Estimates for ideal, clean interfaces

film of ZrRu (110) (Pm-3m) on LaMg2 (110) (Fd-3m) by estimated r2SCAN+rVV10 → work of interfacial separation 2.6 J/m²
film of ZrGe2 (001) (Cmcm) on Cu (100) (Fm-3m) by estimated r2SCAN+rVV10 → work of interfacial separation 2.59 J/m²
film of Mo2C (010) (Pbcn) on CrB4 (100) (Pnnm) by estimated r2SCAN+rVV10 → work of interfacial separation 5.69 J/m²
Pnnm CaBr2(010) on Fm-3m SnF3(100) by estimated r2SCAN+rVV10 → work of interfacial separation 0.44 J/m²
CuZn(110) on BaO-ended BaTiO3(001) (cubic perovskite structure) by estimated r2SCAN+rVV10 (remark: this method failed a lab check: a work of adhesion's change between two substrates) → work of separation (WoS) 0.67 J/m²
NbN (110) (rock salt type)/K (110) interface by estimated r2SCAN+rVV10 (remark: this method has passed no lab check, and failed one on pairs that react) → work of separation (WoS) 1.21 J/m²
film of NbGa3 (101) (I4/mmm) on Nb (100) (Im-3m) by estimated r2SCAN+rVV10 → work of interfacial separation 3.9 J/m²
Pnma ZrGe(010) on C2/m TaSb2(20-1) by estimated r2SCAN+rVV10 → work of interfacial separation 1.85 J/m²
Li2SiO3 (100) (lithium metasilicate type)/Sc (0001) interface by estimated r2SCAN+rVV10 (remark: this method failed a lab check: a work of adhesion's change between two substrates) → work of separation (WoS) 1.12 J/m²
film of Ag (110) (Fm-3m) on NiFe2O4 (100) (Imma) [spinel (110)] by estimated r2SCAN+rVV10 (remark: this method failed a lab check: work of separation) → work of interfacial separation 1.27 J/m²
film of Cu3Al (100) (Pmmn) on Ga (001) (Cmce) by estimated r2SCAN+rVV10 → work of interfacial separation 2.14 J/m²
film of TmMg (110) (Pm-3m) on Ti5Si3 (10-11) (P6_3/mcm) by estimated r2SCAN+rVV10 → work of interfacial separation 2.62 J/m²
film of Cr3C (011) (Pnma) on SrSn (111) (Cmcm) by estimated r2SCAN+rVV10 → work of interfacial separation 2.39 J/m²
film of MoB2 (10-11) (R-3m) on CaSe (100) (Fm-3m) by estimated r2SCAN+rVV10 (remark: this method failed a lab check: work of separation) → work of interfacial separation 1.16 J/m²
film of YGe3 (010) (Cmcm) on InGaP2 (001) (P-4m2) [zincblende (100)] by estimated r2SCAN+rVV10 (remark: this method failed a lab check: work of separation) → work of interfacial separation 2.23 J/m²
LaB6 (111) (calcium hexaboride type)/Y (0001) interface by estimated r2SCAN+rVV10 (remark: this method has passed no lab check, and failed one on pairs that react) → work of separation (WoS) 2.31 J/m²
film of ZrRh3 (100) (Pm-3m) on NiSi2 (110) (Fm-3m) by estimated r2SCAN+rVV10 → work of interfacial separation 4.46 J/m²
film of Cu (110) (Fm-3m) on LiF (100) (Fm-3m) by estimated r2SCAN+rVV10 (remark: this method failed a lab check: work of separation) → work of interfacial separation 0.46 J/m²
film of V3B2 (201) (P4/mbm) on Nb3S4 (10-10) (P6_3/m) by estimated r2SCAN+rVV10 → work of interfacial separation 2.41 J/m²
film of NbB (010) (Cmcm) on Hf3AlN (001) (Cmcm) by estimated r2SCAN+rVV10 → work of interfacial separation 4.34 J/m²
P-3m1 Ta2C(0001) on Pm-3m HfIr3(111) by estimated r2SCAN+rVV10 → work of interfacial separation 6.07 J/m²
film of LaNi2 (110) (Fd-3m) on W2C (010) (Pbcn) by estimated r2SCAN+rVV10 → work of interfacial separation 3.94 J/m²
film of Ir3Ge7 (110) (Im-3m) on Cd (10-11) (P6_3/mmc) by estimated r2SCAN+rVV10 → work of interfacial separation 1.88 J/m²
Pbcn W2C(010) on Pbcn Mo2C(111) by estimated r2SCAN+rVV10 → work of interfacial separation 5.24 J/m²